Properties predicted by machine learning for possibly hypothetical materials (not simulated directly)

| Formula | Symmetry | Case | Method | Remark | Result |
|---|---|---|---|---|---|
| NaBaCe2(CO3)4Cl | P63/mmc | - | ML-r2SCAN+U and HSE06 | - | static dielectric constant 12 |
| SrSnPb2I4F4 | P1 | - | ML-DFT (r2SCAN) | - | me* 0.7 m₀ |
| F-43m BeSe(110) on Fm-3m CeO2(111) | - | - | ML-r2SCAN+rVV10 with HSE06 band edges | - | valence band offset (BeSe relative to CeO2) 2.1 eV |
| Tl3Ga3CS8 | Cc | - | ML-r2SCAN+rVV10 | - | incompressibility 24 GPa |
| Ca2PtGeSi2 | Fmmm | - | ML-DFT (r2SCAN) | - | incompressibility 79 GPa |
| RbK2YF6 | P21/c | - | ML-DFT (r2SCAN) | - | me* 0.6 m₀ |
| Ca2Nb6P | C2/m | - | ML-DFT (r2SCAN) | - | Drude plasma frequency 2.9 eV |
| Cs2NaLuBi2 | Ibam | - | ML-hybrid DFT (HSE06) | - | estimated band gap Eg 1.5 eV |
| SnF3 | R-3c | - | ML-r2SCAN+U+rVV10 | - | incompressibility 18 GPa |
| KInAg6PtF14 | P312 | - | ML-hybrid DFT (HSE06) | - | estimated band gap Eg 3.3 eV |
| titanium ditelluride/monolayer titanium trisulfide contact | - | - | ML-r2SCAN+rVV10 with HSE06 band edges | this method failed a lab check | n-SBH 0.4 eV |
| Y8NTe4S3 | R-3m | (01-15) surface | ML-DFT (r2SCAN) | - | workfunction 2.9 eV |
| LaSF | P4/nmm | - | ML-DFT (r2SCAN) | - | estimated band gap Eg 1.9 eV |
| LaIrSiO(001) surface | P4/nmm | - | ML-DFT (r2SCAN) | - | surface energy γ 1.0 J/m2 |
| BiGeO3(10-11) surface | P-31m | - | ML-DFT (r2SCAN) | - | VBM depth below vacuum 5.5 eV |
| P6/mmm YSi2(10-10) on P42/nmc HfO2(100) | - | - | ML-r2SCAN+rVV10 with HSE06 band edges | this method failed a lab check | n-SBH 1.9 eV |
| MnGeO4 | Cmmm | - | ML-r2SCAN+U | - | incompressibility 249 GPa |
| PbTh7O16 | C2/m | - | ML-DFT (r2SCAN) | - | static dielectric constant 22 |
| MgNiIrGa(110) surface | F-43m | - | ML-DFT (r2SCAN) | - | surface energy γ 1.4 J/m2 |
| niobium nitride (100)/monolayer gallium telluride contact | - | - | ML-r2SCAN+rVV10 with HSE06 band edges | this method failed a lab check | n-SBH 0.3 eV |
| HgRh2S4 | Fd-3m | at 300 K | ML-DFT (r2SCAN) | - | isotopically pure κph 6 W/m·K |
| Cs2ZnHfSeS3 | Cm | - | ML-hybrid DFT (HSE06) | - | estimated band gap Eg 2.5 eV |
| lanthanum oxychloride (001) (matlockite structure)–antimony(0001) interface | - | - | ML-r2SCAN+rVV10 with HSE06 band edges | - | n-SBH 2.0 eV |
| VWCrCu9 | R3m | - | ML-DFT (r2SCAN) | - | estimated band gap Eg 0.0 eV |